Rough figures, taken from calculations and perturbed at random

approximate HSE06 run on β-Ga2O3 (space group C2/m), nearest-neighbour configuration of the Ca_Ga substitutional defect and C substituting for O (remark: the host may rearrange around C_O–Ca_Ga(+1)) finished: transition level below conduction band (+1/0) = 1.32 eV
approximate HSE06 run on fluorite CaF2, interstitial F next to interstitial H finished: transition level for +1/0 relative to the VBM = 0.81 eV
approximate HSE06 run on wurtzite AlN, substitutional Be on the Al site with a single Ge atom replacing Al as its nearest neighbour finished: binding energy (positive if they attract) (Be_Al(-1) + Ge_Al(+1) → Be_Al–Ge_Al(0)) = 0.56 eV
approximate DFT-r2SCAN run on fluorite-type cobalt disilicide (space group No. 225), vacancy-mediated vanadium diffusion on the cobalt sublattice (remark: The search reached its limit of time before it had tried every likely hop, so a lower path is likelier than usual) finished: 3D migration barrier = 2.7 eV
approximate HSE06 run on c-Si, nearest-neighbor pair of a Zn atom occupying a Si site and Bi replacing a Si atom finished: 0/-1 transition level relative to the CBM (downward) = 1.1 eV
approximate HSE06 run on wurtzite GaN, F_N-V_Ga complex finished: 0/-1 ionization level above the VBM = 1.12 eV
approximate HSE06 run on 4H-SiC, interstitial C next to interstitial N (remark: N_i can rearrange into a lower defect) finished: binding energy associated with C_i(0) + N_i(-1) → C_i–N_i(-1) = 3 eV
approximate r2SCAN run on BN, S on the N site paired with a N vacancy carrying total charge +2, zinc-blende finished: hopping barrier for long-range diffusion (in all three dimensions) = 7.27 eV
approximate HSE06 run on monoclinic HfO2, extra F atom between lattice sites and the N-on-O substitution side by side (remark: N_O–F_i(0) can rearrange into a lower defect; N_O–F_i can rearrange into a lower defect) finished: 0/-2 transition level relative to the CBM (downward) = 2.53 eV
approximate HSE06 run on zircon-type HfSiO4, F on O's site next to N on O's site (remark: F_O–N_O(+5) may not be converged; the host may rearrange around F_O–N_O(+5)) finished: thermodynamic +5/+3 level above the valence band = 0.12 eV
approximate HSE06 run on monoclinic ZrO2, F_i defect directly beside C at a site normally held by O (remark: C_O–F_i(+4) can rearrange into a lower defect; C_O–F_i(+3) can rearrange into a lower defect; C_O–F_i can rearrange into a lower defect) finished: (+4/+3) level measured from the valence band maximum = 1.84 eV
approximate HSE06 run on HfZrO4 (space group Pc), aluminum on the zirconium site paired with an Al_Zr substitution, an ordered alloy (remark: the host may rearrange around Al_Zr–Al_Zr(0)) finished: fixed-charge binding energy (q = 0) = 1.26 eV